Values estimated by a neural network for possibly hypothetical materials (not calculations).

| formula | space group | case | theory | result |
|---|---|---|---|---|
| monoclinic Ba$_{2}$Ca$_{4}$O$_{11}$ | C2 | - | ML-r2SCAN | r2SCAN-BTE orientationally averaged lattice thermal conductivity at 300 K in the isotopically pure limit 2.67 W m⁻¹ K⁻¹ |
| orthorhombic SrGa$_{2}$O$_{3}$S | Imm2 | at 300 K | ML-r2SCAN | lattice contribution to thermal conductivity in the isotopically pure limit 1.55 W m⁻¹ K⁻¹ |
| rhombohedral Zn$_{2}$AlO$_{2}$N | R3m | temperature: 300 | ML-r2SCAN | r2SCAN-BTE orientationally averaged lattice thermal conductivity at 300 K in the isotopically pure limit 44 W m⁻¹ K⁻¹ |
| monoclinic Ag$_{2}$InBiTe$_{2}$Se$_{2}$ | Pc | - | ML-r2SCAN | r2SCAN-BTE orientationally averaged lattice thermal conductivity at 300 K in the isotopically pure limit 0.46 W m⁻¹ K⁻¹ |
| orthorhombic Sr$_{2}$C$_{3}$ | Fdd2 | at 300 K | ML-r2SCAN | lattice contribution to thermal conductivity in the isotopically pure limit 3.5 W m⁻¹ K⁻¹ |
| orthorhombic Ca$_{8}$CoCu$_{3}$P$_{2}$N$_{6}$ | Pmn2$_{1}$ | at 300 K | ML-r2SCAN | lattice contribution to thermal conductivity in the isotopically pure limit 3.8 W m⁻¹ K⁻¹ |
| triclinic Rb$_{3}$Ca$_{2}$NpPbS$_{7}$ | P1 | - | ML-r2SCAN | r2SCAN-BTE orientationally averaged lattice thermal conductivity at 300 K in the isotopically pure limit 1.19 W m⁻¹ K⁻¹ |
| monoclinic Cs$_{2}$Au$_{2}$P$_{2}$S$_{6}$ | C2/m | - | ML-r²SCAN+rVV10 | r2SCAN-BTE orientationally averaged lattice thermal conductivity at 300 K in the isotopically pure limit 0.64 W m⁻¹ K⁻¹ |
| orthorhombic Rb$_{5}$TbO$_{4}$ | Pmmn | - | ML-r2SCAN | r2SCAN-BTE orientationally averaged lattice thermal conductivity at 300 K in the isotopically pure limit 1.17 W m⁻¹ K⁻¹ |
| trigonal Mg$_{3}$NiNb$_{2}$O$_{9}$ | P321 | temperature: 300 | ML-r2SCAN | r2SCAN-BTE orientationally averaged lattice thermal conductivity at 300 K in the isotopically pure limit 6.4 W m⁻¹ K⁻¹ |
| orthorhombic Li$_{6}$O$_{2}$Te | Pnma | - | ML-r2SCAN | r2SCAN-BTE orientationally averaged lattice thermal conductivity at 300 K in the isotopically pure limit 2.20 W m⁻¹ K⁻¹ |
| trigonal GaAsP | P3m1 | temperature: 300 | ML-r2SCAN | r2SCAN-BTE orientationally averaged lattice thermal conductivity at 300 K in the isotopically pure limit 42 W m⁻¹ K⁻¹ |
| monoclinic K$_{2}$Na$_{2}$Li$_{2}$InAs$_{3}$ | P2/c | temperature: 300 | ML-r2SCAN | r2SCAN-BTE orientationally averaged lattice thermal conductivity at 300 K in the isotopically pure limit 0.96 W m⁻¹ K⁻¹ |
| tetragonal Cs$_{3}$TaP$_{8}$ | I4/mcm | at 300 K | ML-r²SCAN+rVV10 | lattice contribution to thermal conductivity in the isotopically pure limit 0.48 W m⁻¹ K⁻¹ |
| monoclinic LaAgCaSe$_{3}$ | P2$_{1}$/m | at 300 K | ML-r2SCAN | lattice contribution to thermal conductivity in the isotopically pure limit 1.43 W m⁻¹ K⁻¹ |
| orthorhombic C$_{5}$H$_{9}$FN$_{2}$O$_{3}$ | P2$_{1}$2$_{1}$2$_{1}$ | - | ML-r2SCAN | r2SCAN-BTE orientationally averaged lattice thermal conductivity at 300 K in the isotopically pure limit 1.38 W m⁻¹ K⁻¹ |
| cubic ordered Mg$_{0.75}$Zn$_{0.25}$Te | P$\bar{4}$3m | at 300 K | ML-r²SCAN+rVV10 | lattice contribution to thermal conductivity in the isotopically pure limit 11.4 W m⁻¹ K⁻¹ |
| triclinic Ba$_{4}$TaAlTlSbO$_{12}$ | P$\bar{1}$ | at 300 K | ML-r2SCAN | lattice contribution to thermal conductivity in the isotopically pure limit 2.53 W m⁻¹ K⁻¹ |
| monoclinic Ag$_{2}$HgSiSeS$_{3}$ | Pc | - | ML-r2SCAN | r2SCAN-BTE orientationally averaged lattice thermal conductivity at 300 K in the isotopically pure limit 0.304 W m⁻¹ K⁻¹ |
| monoclinic Tl$_{3}$ONS$_{2}$ | C2/m | - | ML-r2SCAN | r2SCAN-BTE orientationally averaged lattice thermal conductivity at 300 K in the isotopically pure limit 0.69 W m⁻¹ K⁻¹ |
| orthorhombic La$_{2}$SeS$_{2}$ | Immm | - | ML-r²SCAN+rVV10 | r2SCAN-BTE orientationally averaged lattice thermal conductivity at 300 K in the isotopically pure limit 4.9 W m⁻¹ K⁻¹ |
| PmNd3PaTa3O16 | P-4m2 | temperature: 300 | ML-r2SCAN | r2SCAN-BTE orientationally averaged lattice thermal conductivity at 300 K in the isotopically pure limit 3.21 W m⁻¹ K⁻¹ |
| triclinic Ca$_{2}$SrB$_{2}$S$_{6}$ | P$\bar{1}$ | at 300 K | ML-r²SCAN+rVV10 | lattice contribution to thermal conductivity in the isotopically pure limit 1.28 W m⁻¹ K⁻¹ |
| orthorhombic cobalt chloride | Ibam | temperature: 300 | ML-r²SCAN+rVV10 | r2SCAN-BTE orientationally averaged lattice thermal conductivity at 300 K in the isotopically pure limit 2.73 W m⁻¹ K⁻¹ |
| SrCuInP2 | P-1 | temperature: 300 | ML-r2SCAN | r2SCAN-BTE orientationally averaged lattice thermal conductivity at 300 K in the isotopically pure limit 2.63 W m⁻¹ K⁻¹ |
| Mg4TaO6 | P3 | at 300 K | ML-r2SCAN | lattice contribution to thermal conductivity in the isotopically pure limit 4.5 W m⁻¹ K⁻¹ |
| K2AgSb | Cmcm | at 300 K | ML-r²SCAN+rVV10 | lattice contribution to thermal conductivity in the isotopically pure limit 1.18 W m⁻¹ K⁻¹ |
| triclinic C$_{10}$H$_{8}$ClN$_{3}$O$_{4}$ | P$\bar{1}$ | - | ML-r2SCAN | r2SCAN-BTE orientationally averaged lattice thermal conductivity at 300 K in the isotopically pure limit 1.59 W m⁻¹ K⁻¹ |
| Sn2GeTe6 | C2/c | - | ML-r²SCAN+rVV10 | r2SCAN-BTE orientationally averaged lattice thermal conductivity at 300 K in the isotopically pure limit 0.42 W m⁻¹ K⁻¹ |
| CsAgTe | P4/nmm | at 300 K | ML-r²SCAN+rVV10 | lattice contribution to thermal conductivity in the isotopically pure limit 0.50 W m⁻¹ K⁻¹ |
| orthorhombic BaAlO(BO$_{3}$) | Ccc2 | - | ML-r2SCAN | r2SCAN-BTE orientationally averaged lattice thermal conductivity at 300 K in the isotopically pure limit 1.81 W m⁻¹ K⁻¹ |
| triclinic Zr$_{4}$Ti$_{2}$V$_{3}$Cl$_{6}$O$_{12}$ | P1 | at 300 K | ML-r²SCAN+U | lattice contribution to thermal conductivity in the isotopically pure limit 5.1 W m⁻¹ K⁻¹ |